Neural-network predictions for possibly hypothetical materials.

When ordered TiGa$_{0.5}$Al$_{2.5}$ (#55) is calculated with ML-r2SCAN, the intraband plasma frequency is 5.34 eV.

When amorphous Si57B37P6 oxide is calculated with ML-r2SCAN with HSE06's shift (remark: a learned potential made the glass; this method failed a lab check), the predicted Tauc bandgap E$_{g}$ is 8.14 eV.

When HfCr$_{2}$O$_{8}$ (#198) is calculated with ML-DD-r2SCANH with spin-orbit coupling, the predicted bandgap is 4.86 eV.

When a tellurium vacancy ($\mathrm{V_{Te}}$) in BaSbTe$_{3}$ (#14) (in the growth limit that most favours this defect) is calculated with ML-r2SCAN+rVV10 with HSE06 band edges (remark: further charges may be stable), the ΔH$_{f}$ (E$_{F}$ = E$_{VBM}$ + E$_{g}$/2) is 0.60 eV.